Estimates, from a fitted model

# ML-estimated band gap [eV]; ML-estimated electronic dielectric constant; ML-estimated Young modulus [GPa]; ML-estimated bulk modulus [GPa]
Ba0.25Sr0.75GeTe3 | 0.77, 8.5, 30, 25.7
lithium sodium manganese oxide (Li1.8Na0.2MnO3) | 2.0, 4.81, 180, 114
Si2.6Ge0.4N4 | 5.1, 4.14, 320, 229
tetragonal strontium lead sulfide (Sr2PbS4) (I4/mmm, #139) | 1.6, 6.2, 54, 44.0
orthorhombic BaNbNSe2 (Pnma, #62) | 1.0, 8.9, 72, 53
Sr8.007Ge2.043Bi4.7694Ir3.1796Se24 | 0.8, 9.2, 51, 44.6
orthorhombic magnesium gallium silver chloride (MgGaAgCl3) (Cmcm, #63) | 3.3, 4.19, 34, 30.5
Sr3C3N5 | 4.3, 3.02, 39, 55
rubidium nickel sulfide (RbNi2S3) | 0.9, 6.1, 41, 32.0
Ba4MoN4O | 1.7, 5.6, 65, 58
Mg(LiO)2 | 7.2, 2.82, 200, 105
Bi0.46Sb1.54Se2.7S0.3 | 1.0, 16.4, 39, 34.2
rubidium yttrium selenide (RbYSe2) | 3.2, 4.89, 60, 39.3
Eu2V2NO9 | 2.7, 4.06, 100, 99
La3InSe6 | 1.5, 8.1, 72, 62
Cu2ZnSn0.11Ge0.89S4 | 2.0, 6.9, 90, 82